Surrogate-model predictions

ML-predicted r2SCAN+rVV10 gives Sr(111) on NaCl(110) (rock salt structure) (remark: this method failed a lab check: a work of adhesion's change between two substrates) a work of separation of 0.4 J/m².

ML-predicted r2SCAN+rVV10 predicts that P-3m1 Ti2O(10-10) on Pm-3m TiTc(100) has a work of separation of 6.1 J/m².

ML-predicted r2SCAN+rVV10 predicts that the Cu(100) (Fm-3m)/CaIn2P2(0001) (P6_3/mmc) interface (remark: this method failed a lab check: work of separation) has a work of separation of 2.3 J/m².

ML-predicted r2SCAN+rVV10 predicts that P-3m1 SrMg2N2(10-11) on Fd-3m Si(100) has a work of separation of 1.3 J/m².

ML-predicted r2SCAN+rVV10 predicts that the YbHg(110) (Pm-3m)/TcP3(100) (Pnma) interface (remark: this method failed a lab check: work of separation) has a work of separation of 2.1 J/m².

ML-predicted r2SCAN+rVV10 gives the YMg(110) (Pm-3m)/RuAl(110) (Pm-3m) interface a work of separation of 3.4 J/m².

ML-predicted r2SCAN+rVV10 predicts that the Ru7B3(0001) (P6_3mc)/ZrS2(0001) (P-3m1) interface (remark: this method failed a lab check: work of separation) has a work of separation of 2.1 J/m².

ML-predicted r2SCAN+rVV10 gives the Mo(110) (Im-3m)/PbBr2(100) (Pnma) interface (remark: this method failed a lab check: work of separation) a work of separation of 1.3 J/m².

ML-predicted r2SCAN+rVV10 predicts that the ScSe(100) (Fm-3m)/MgTe(10-10) (P6_3mc) interface (remark: this method failed a lab check: work of separation) has a work of separation of 0.5 J/m².

ML-predicted r2SCAN+rVV10 predicts that P-3m1 HfS2(0001) on R-3 CaSnO3(0001) has a work of separation of 0.4 J/m².

ML-predicted r2SCAN+rVV10 gives the FeAs2(010) (Pnnm)/LaSeF(10-12) (P6_3/mmc) interface a work of separation of 0.8 J/m².

ML-predicted r2SCAN+rVV10 predicts that the Ti3Al(0001) (P6_3/mmc)/PtAl(110) (P2_13) interface has a work of separation of 4.2 J/m².

ML-predicted r2SCAN+rVV10 gives the GdSb(100) (Fm-3m)/BaTiO3(100) (P4mm) interface (remark: this method failed a lab check: work of separation) a work of separation of 1.7 J/m².

ML-predicted r2SCAN+rVV10 predicts that the TiGa3(001) (I4/mmm)/InBi(001) (P4/nmm) interface has a work of separation of 1.3 J/m².

ML-predicted r2SCAN+rVV10 predicts that the ScAl3(110) (Pm-3m)/LaPt2(100) (Fd-3m) interface has a work of separation of 2.9 J/m².

ML-predicted r2SCAN+rVV10 predicts that the Sn-ended Ti2SnC(0001) (211 MAX structure)–CuPd(110) interface (remark: this method has passed no lab check, and failed one on pairs that react) has a work of separation of 3 J/m².